Surrogate-model predictions

surrogate r²SCAN+rVV10 run on Fm-3m ErAs(100) with a Fm-3m Ag(111) overlayer finished: work of separation = 1.39 J/m²